Estimated by a model fitted to DFT

ML-estimated HSE06 predicts that a complex of one Ca atom in place of a host Hf atom and one Co atom in an interstitial position at nearest-neighbour separation in monoclinic HfO2 [P21/c] has a binding energy (positive if they attract) (Ca_Hf(-2) + Co_i(-1) → Ca_Hf–Co_i(-3)) of 0.07 eV.